crystal & symmetry & case & method & wave-like tunneling share of κL in percent \\
\hline
ScIrO4 & P2/c & for T = 300 K & ML-r2SCAN meta-GGA & 2.2 \\
MgTiO3 & R3c & at 300 K & ML-r2SCAN meta-GGA & 4.1 \\
Gd2HfO5 & Pnma & for T = 300 K & ML-r2SCAN meta-GGA & 7.8 \\
ErAlO3 & Pnma & at 300 K & ML-r2SCAN+U & 4.8 \\
SmBO3 & Pnma & for T = 300 K & ML-r2SCAN meta-GGA & 7.5 \\
ZrTi2Tl2Cu6O15 & Pnma & for T = 300 K & ML-r2SCAN meta-GGA & 26.2 \\
FeOsP4 & P2/m & at 300 K & ML-r2SCAN meta-GGA & 0.0 \\
AgCd2InO4 & I-42m & for T = 300 K & ML-r2SCAN meta-GGA & 15.9 \\
P2Te3 & P21/c & for T = 300 K & ML-r2SCAN+rVV10 & 4.6 \\
BiY3(BO3)4 & R32 & for T = 300 K & ML-r2SCAN+U & 20.1 \\
YScP2 & R-3m & for T = 300 K & ML-r2SCAN meta-GGA & 0.7 \\
Sr6Y2NbP3O7 & Cmc21 & for T = 300 K & ML-r2SCAN+rVV10 & 17.4 \\
BaYbW2ClO8 & Pnnn & for T = 300 K & ML-r2SCAN meta-GGA & 18.4 \\
Cs2CoSe2 & Ibam & for T = 300 K & ML-r2SCAN+rVV10 & 10.4 \\
RbAlSe2 & Fddd & for T = 300 K & ML-r2SCAN+rVV10 & 14.0 \\
LuScN2 & R-3m & for T = 300 K & ML-r2SCAN meta-GGA & 1.3 \\
Ti3Pd4Bi2Sb2 & I-42m & for T = 300 K & ML-r2SCAN meta-GGA & 1.3 \\
Nb3OF7 & P3m1 & for T = 300 K & ML-r2SCAN+rVV10 & 4.5 \\
Ti2Hg2S7 & Imm2 & at 300 K & ML-r2SCAN+rVV10 & 18.6 \\
BiZrO4 & P-1 & for T = 300 K & ML-r2SCAN meta-GGA & 22.1 \\
C2H5N9O & P21/c & for T = 300 K & ML-r2SCAN meta-GGA & 19.2 \\
BaPtTeS6 & P312 & for T = 300 K & ML-r2SCAN meta-GGA & 2.4 \\
TlNdTe4 & P4/nbm & for T = 300 K & ML-r2SCAN+rVV10 & 14.1 \\
Sm2OS2 & P21/c & for T = 300 K & ML-r2SCAN meta-GGA & 6.1 \\